Estimated by a model fitted to DFT

At the ML-DFT-HSE06 level, the Fe-Ga pair (Fe_Ga–Ga_As) in gallium(III) arsenide shows a binding energy of the complex for Fe_Ga^{×} + Ga_As^{×} ⇌ (Fe_Ga-Ga_As)^{×} (energy cost of separating the pair) of 0.89 eV.